Surrogate-model predictions

estimated hybrid DFT (HSE06) predicts that the complex formed by Hf-site Zr and a Li interstitial defect in polar orthorhombic hafnium oxide [Pca2_1, #29] (remark: shallow levels aren't counted) has a transition level above valence band (-1/-2) of 5.67 eV.